Machine-learning estimates, not calculations

With ML-predicted r2SCAN+rVV10, we obtain for Li (110) on top of YCu₅ (0001) a separation work of 2.1 J m⁻².
With ML-predicted r2SCAN+rVV10, we obtain for PtSn (101̄1) on top of Zn₂SnO₄ (001) [spinel (100)] (remark: this method failed a lab check: work of separation) a separation work of 1.6 J m⁻².
With ML-predicted r2SCAN+rVV10, we obtain for LaInO₃ (110) on top of MgBr₂ (0001) a separation work of 0.3 J m⁻².
Calculations on ZrSi (001) on top of CaMgC₂O₆ (101̄4) with ML-predicted r2SCAN+rVV10 (remark: this method failed a lab check: work of separation) yield a separation work of 1 J m⁻².